Surrogate-model predictions

[surrogate r²SCAN+rVV10] C2/m Ni3Sn4(100) on Fm-3m Cu(111): work of separation = 2.6 J/m²
[surrogate r²SCAN+rVV10] P63/mmc Os(10-11) on I41/amd Sn(100): work of separation = 3.6 J/m²
[surrogate r²SCAN+rVV10] α-W(100) on BeO(10-10) (remark: this method failed a lab check: work of separation): work of separation = 1.5 J/m²
[surrogate r²SCAN+rVV10] Be(10-10) on MoSi2(101): work of separation = 2.8 J/m²
[surrogate r²SCAN+rVV10] S-terminated 211 MAX-structured Ti2SC(0001) covered by Au(001) (remark: this method has passed no lab check, and failed one on pairs that react): work of separation = 1.3 J/m²
[surrogate r²SCAN+rVV10] Fm-3m MgO(100) on Pnma AlO2H(100): work of separation = 0.6 J/m²
[surrogate r²SCAN+rVV10] BaPd(010) on Cs2ZrCl6(100) (remark: this method failed a lab check: work of separation): work of separation = 0.2 J/m²
[surrogate r²SCAN+rVV10] AlPO4(10-10) on PbO(100): work of separation = 0.3 J/m²
[surrogate r²SCAN+rVV10] PbS(100) on SrZn2As2(10-11): work of separation = 0.7 J/m²
[surrogate r²SCAN+rVV10] rhombohedral Ga2O3(0001) on BaF2(111): work of separation = 0.9 J/m²
[surrogate r²SCAN+rVV10] CoSi2(111) on Ta2Ni(211): work of separation = 4.7 J/m²
[surrogate r²SCAN+rVV10] TaS2(0001) on YB6(111): work of separation = 1.2 J/m²
[surrogate r²SCAN+rVV10] tetragonal ZrO2(100) on BaF2(110): work of separation = 1 J/m²
[surrogate r²SCAN+rVV10] Os(10-10) on AlGaAs2(112) [zincblende (110)] (remark: this method failed a lab check: work of separation): work of separation = 2.7 J/m²
[surrogate r²SCAN+rVV10] Ba2Nb5O9(001) on CaIn2P2(10-10) (remark: this method failed a lab check: work of separation): work of separation = 0.7 J/m²
[surrogate r²SCAN+rVV10] Gd2BiO2(103) on Mn3Ga(001): work of separation = 2.1 J/m²